# A fitted model's guesses

ML-DFT-r2SCAN predicts that RbNa6Be3GaS8 (P6_3/m) has an ion-clamped dielectric constant of 3.67.